Estimated by a model fitted to DFT

When a film of hexagonal YB<sub>2</sub>(11-20) on cubic BP(110) is calculated with surrogate r2SCAN+rVV10 (remark: this method failed a lab check: work of separation), the work of separation is 2.28 J/m².

We ran surrogate r2SCAN+rVV10 on a film of orthorhombic Pd<sub>3</sub>Te<sub>2</sub>(010) on tetragonal Ba<sub>2</sub>OTe(001) (remark: this method failed a lab check: work of separation) and found that its work of separation is 0.72 J/m².

When a film of face-centered cubic Th(110) on cubic Mo<sub>3</sub>Si(110) is calculated with surrogate r2SCAN+rVV10, the work of separation is 3.72 J/m².

When a film of cubic Cu<sub>3</sub>Au(110) on β-Co(111) is calculated with surrogate r2SCAN+rVV10, the work of separation is 2.99 J/m².